Properties predicted by machine learning for materials that may not exist (not first-principles results):

When the matlockite-structured BiOCl(001)–W(110) interface is calculated with ML-r2SCAN+rVV10 (remark: this method failed a lab check), the interfacial work of separation is 0.66 J/m².
We ran ML-r2SCAN+rVV10 on the rutile-structured RuO2(101)–Ag(111) interface (remark: this method failed a lab check) and found that its interfacial work of separation is 1.31 J/m².
We ran ML-r2SCAN+rVV10 on the SiO2(0001) (quartz type)–Re(0001) interface (remark: this method failed a lab check) and found that its interfacial work of separation is 0.33 J/m².
We ran ML-r2SCAN+rVV10 on the Pt-ended delafossite-structured PtCoO2(0001)–Ba(110) interface (remark: this method failed a lab check) and found that its interfacial work of separation is 3.57 J/m².
When the spinel-structured MgAl2O4(001)–Pb(001) interface is calculated with ML-r2SCAN+rVV10 (remark: this method failed a lab check), the interfacial work of separation is 0.37 J/m².
We ran ML-r2SCAN+rVV10 on the zircon-structured HfSiO4(101)–Sb(0001) interface (remark: this method failed a lab check) and found that its interfacial work of separation is 0.46 J/m².
When the Co2Si-structured Ni2Si(100)–Ir(001) interface is calculated with ML-r2SCAN+rVV10 (remark: this method failed a lab check), the interfacial work of separation is 4.70 J/m².
We ran ML-r2SCAN+rVV10 on Ag(111) on YTaO4(−111) (M′-fergusonite structure) (remark: this method failed a lab check) and found that its interfacial work of separation is 0.60 J/m².